crystal	theory	remark	Young's modulus (Y) [GPa]
a-In0.69Si0.22Mg0.09O1.57	ML-r2SCAN+rVV10	a learned potential made the glass	100